Estimates, from a fitted model

RuZrO₄ (I4₁/amd, tetragonal) — ML-estimated refractive index: 3.0
Ca0.65Gd1.35CoO4 — ML-estimated refractive index: 2.3
In₀.₅₉Ga₀.₄₁N — ML-estimated refractive index: 2.6